Neither calculated nor measured, every value below is a machine-learned model's estimate of what the named method would find. Some random noise has been added.

Q: What is the surrogate DFT (r2SCAN) segregation energy per dopant atom for one N atom in place of a host Si atom at the SiGe(110) face beneath a layer of Sb (remark: an idealized interface)? A: -1.51 eV.
We consider the S_i defect where WC (WC type) meets Si(111) (remark: an idealized interface), for which the surrogate DFT (r2SCAN) dopant segregation energy (positive if the dopant prefers the semiconductor interior to every interface site) is -1.6 eV.
Surrogate DFT (r2SCAN) predicts the segregation energy per dopant atom for one Au atom in an interstitial position at the boundary between Si(001) and a film of a-TiO2 (remark: an idealized interface; a learned potential made the glass) to be -1.42 eV.
Entry for one N atom in an interstitial position at an interface site in the NbS/Si(001) stack (remark: an idealized interface): surrogate DFT (r2SCAN) best-site segregation energy = -1.7 eV.
The short answer is that the surrogate DFT (r2SCAN) segregation energy per atom (most stable interface position minus a position inside the semiconductor) for Be occupying one Ge site at the interface that Ge(111) forms with CuGa2 (remark: an idealized interface) is -0.1 eV.
In the case of a single Al interstitial at the interface of Si(110) with an overlayer of HfGe2 (remark: an idealized interface), the minimum segregation energy (interface minus semiconductor interior, at the most favourable site) from surrogate DFT (r2SCAN) is -2.25 eV.
Result for the Be_Si substitutional defect at the boundary between Si(111) and a film of YS (remark: an idealized interface), surrogate DFT (r2SCAN) level, segregation energy per atom (most stable interface position minus a position inside the semiconductor): -1.0 eV.
Note that the surrogate DFT (r2SCAN) segregation energy (best interface site versus semiconductor bulk, negative values favour pile-up) for the vanadium interstitial at the buried interface of C49-TiSi2-covered Ge(110) (remark: an idealized interface) is about -3.28 eV.
Evaluating the segregation energy (dopant energy at the best interface site minus that inside the semiconductor) for the Ti2In5/Si(111) interface with substitutional N (remark: an idealized interface) with surrogate DFT (r2SCAN) gives about -3.4 eV.
Within the surrogate DFT (r2SCAN) approximation, the bulk-to-interface segregation energy for substitutional B at the interface of Si(110) with an overlayer of Ti3Pd5 (remark: an idealized interface) takes the value about -0.5 eV.
For the best-site segregation energy (interface minus semiconductor interior) of the a-AlLaO3/Ge(001) heterointerface hosting a single Au interstitial (remark: an idealized interface; a learned potential made the glass), surrogate DFT (r2SCAN) yields -1.1 eV.
At the surrogate DFT (r2SCAN) level, the segregation energy (best interface site versus semiconductor bulk, negative values favour pile-up) for interstitial Ta at the junction of HfRu and Si(001) (remark: an idealized interface) is -2.0 eV.
Going by surrogate DFT (r2SCAN), the segregation energy (dopant energy at the best interface site minus that inside the semiconductor) for the Ga-on-Si substitution at the interface between RhGe and SiGe(110) (remark: an idealized interface) should be -0.33 eV.
Evaluating the bulk-to-interface segregation energy for an interface between Pt (fcc) and Si(110) containing substitutional P on the Si site (remark: an idealized interface) with surrogate DFT (r2SCAN) gives -0.9 eV.
Property: interface segregation energy (lowest-energy interface site minus semiconductor bulk site); system: an interstitial Mo atom at the interface between Y and Si(111) (remark: an idealized interface); surrogate DFT (r2SCAN) value: -1.3 eV.
